Formula  Symmetry  Theory  Remark  Highest zone-center phonon [cm⁻¹]
Ca₄PdSn  C2/c  ML-r²SCAN  without LO-TO splitting  208